ML estimates for possibly hypothetical materials (not first-principles results).

Crystal  Method  Remark  Schottky barrier to the conduction band [eV]
Pd₂Ge/GaP(100) contact  ML-r²SCAN with HSE06 band edges  this method failed a lab check  1.34
LaTe/H-terminated diamond(110) contact  ML-r²SCAN with HSE06 band edges  this method failed a lab check  4.49
Zr2Si on SiGe(001)  ML-r²SCAN with HSE06 band edges  this method failed a lab check  0.52
Ga/4H-SiC(0001̄) contact  ML-r²SCAN with HSE06 band edges  this method failed a lab check  2.40
Co2Si on AlGaN2(0001)  ML-r²SCAN with HSE06 band edges  this method failed a lab check  1.80
AuPb₂/O-terminated diamond(111) contact  ML-r²SCAN with HSE06 band edges  this method failed a lab check  3.90
Co₂Si/GaN(0001̄) contact  ML-r²SCAN with HSE06 band edges  this method failed a lab check  0.90
AuZn/3C-SiC(100) contact  ML-r²SCAN with HSE06 band edges  this method failed a lab check  0.47